Rough figures, taken from calculations and perturbed at random

HfO2 [Pca21], Ti on Hf's site next to Zr on Hf's site
functional: approximate HSE06
binding energy (positive if they attract) (Ti_Hf(+1) + Zr_Hf(0) → Ti_Hf–Zr_Hf(+1)): 0.47 eV

monoclinic zirconia, Ta substitutional on Zr paired with a Ca substitutional on Zr
functional: approximate HSE06
remark: the host may rearrange around Ca_Zr(0)
binding energy (positive if they attract) (between neutral defects): 3.25 eV

aluminum nitride (AlN), Ru diffusing interstitially, charge state +1, unpaired electrons: 1
functional: approximate r2SCAN
remark: r2SCAN's barrier changed by +0.38 eV from the smaller supercell to the larger, so it may not be converged in the cell's size; The lowest form's or the saddle's largest moves, in the smaller cell and then in HSE06, add up to over 0.8 Å, so HSE06's value is less sure
migration barrier (within the (0 0 1) plane): 1.57 eV

silicon (Si), substitutional Sb dopant paired with a substitutional As dopant
functional: approximate HSE06
transition level above valence band (+1/0): 1.05 eV

gallium nitride (GaN), F interstitial defect paired with a Ca substitutional on Ga
functional: approximate HSE06
remark: Ca_Ga–F_i(0) can rearrange into a lower defect; Ca_Ga–F_i can rearrange into a lower defect; F_i can rearrange into a lower defect
binding energy (positive if they attract) (Ca_Ga(-1) + F_i(+1) → Ca_Ga–F_i(0)): 0.66 eV

zinc-blende CdTe [F-43m], Ag on Cd's site next to As on Te's site
functional: approximate HSE06
remark: the host may rearrange around As_Te(+1)
binding energy (positive if they attract) (Fermi level at the valence band's top): 0.58 eV

α-quartz silica [P3221], S substitutional on O paired with a Ge substitutional on Si
functional: approximate HSE06
binding energy (positive if they attract) (Ge_Si(0) + S_O(+1) → Ge_Si–S_O(+1)): 0.63 eV

monoclinic gallium oxide, Ga vacancy paired with a Si substitutional on Ga
functional: approximate HSE06
remark: the host may rearrange around Si_Ga–v_Ga(+1); Si_Ga–v_Ga can rearrange into a lower defect
transition level above valence band (+1/-2): 2 eV

HfZrO4 [Pc], Al on Zr's site next to Ti on Hf's site, an ordered alloy
functional: approximate HSE06
transition level above valence band (-1/-2): 4.36 eV

sapphire (alumina), native O interstitial paired with a Ga substitutional on Al
functional: approximate HSE06
remark: some electrons of Ga_Al–O_i(-4) may be the host's own; Ga_Al–O_i(-4) may not be converged; some electrons of Ga_Al(-2) may be the host's own
binding energy (positive if they attract) (Ga_Al(-2) + O_i(-2) → Ga_Al–O_i(-4)): 0.28 eV

InGaZnO4 [P2/m], N on O's site next to a vacancy of Zn, an ordered alloy
functional: approximate HSE06
remark: the host may rearrange around N_O–v_Zn(0); N_O–v_Zn can rearrange into a lower defect; the host may rearrange around v_Zn(0)
binding energy (positive if they attract) (between neutral defects): 2.31 eV

SiC [F-43m], Pt migration by the interstitial mechanism, 3C, charge 0
functional: approximate HSE06
migration barrier (in all three dimensions): 2.44 eV

beta-silicon nitride [P63/m], Ge substitutional on Si paired with an Al substitutional on Si
functional: approximate HSE06
transition level above valence band (0/-1): 0.53 eV

bixbyite indium oxide [Ia-3], Si substitutional on In paired with an Al substitutional on In
functional: approximate HSE06
binding energy (positive if they attract) (Fermi level at the conduction band's bottom): 0.13 eV

carbon (C) [Fd-3m], native C interstitial paired with a substitutional Mg dopant
functional: approximate HSE06
remark: Mg_C–C_i(+2) has rearranged away from the named sites
binding energy (positive if they attract) (Mg_C(+1) + C_i(+1) → Mg_C–C_i(+2)): 8.02 eV